# Values estimated by a neural network for known or invented materials

[ML-DFT-r2SCAN] Ir2LaSi2 [#14]: predicted electronic band gap = 0.00 eV
[ML-DFT-HSE06] CsYCdSe3 [Cmcm]: predicted electronic band gap = 3.08 eV